- K₂Bi₈Te₁₃ in #12: ML-r2SCAN+rVV10 K_0 27.2 GPa